ML estimates for real and hypothetical materials:

Crystal	Symmetry	Method	Universal anisotropy index A^U
potassium lanthanum bismuth oxide (K4La3Bi7O20)	P63mc, hexagonal	ML-r²SCAN	0.126
Nb5Cu3As3O23	P3, trigonal	ML-r²SCAN	0.94
intermetallic CaIr2Zn5	Immm, orthorhombic	ML-r²SCAN	1.42
calcium manganese aluminum silicide (Ca2MnAlSi2)	Aea2, orthorhombic	ML-r²SCAN	0.195
ZrTaSn	Imma	ML-r²SCAN	0.93
Ge2CoZnN	P4/mmm, tetragonal	ML-r²SCAN	1.52
Na4Ca2SiP4	Cc, monoclinic	ML-r²SCAN	0.219
intermetallic Sr8MgGa2	C2/m, monoclinic	ML-r²SCAN	1.11